Output of a DFT surrogate for known or invented materials (not first-principles results)

We ran ML-r2SCAN+rVV10 with HSE06 band edges on a film of PbClF(001) on Mg2Ge(110), lattice match 3 and found that its valence offset (film less substrate) is -3.9 eV.